- PbCrO4(131) surface [#65]: ML-r2SCAN half the trace of the surface stress tensor (tensile positive) 1.33 N/m
- ZrSrN2(001) surface [#129]: ML-r2SCAN half the trace of the surface stress tensor (tensile positive) 2.21 N/m
- AlNaO2(0001) surface [#166]: ML-r2SCAN half the trace of the surface stress tensor (tensile positive) -0.23 N/m
- TcTa11Ge24(010) surface [#21]: ML-r2SCAN half the trace of the surface stress tensor (tensile positive) 2.33 N/m
- Ag4Sc3Si4(001) surface [#71]: ML-r2SCAN half the trace of the surface stress tensor (tensile positive) 1.22 N/m
- Nb2CdBa3O9(0001) surface [#194]: ML-r2SCAN half the trace of the surface stress tensor (tensile positive) -0.66 N/m
- Ta2Sr5O10(310) surface [#36]: ML-r2SCAN half the trace of the surface stress tensor (tensile positive) 0.50 N/m
- Ni3Mo2O11S(100) surface [#2]: ML-r2SCAN+U half the trace of the surface stress tensor (tensile positive) 0.46 N/m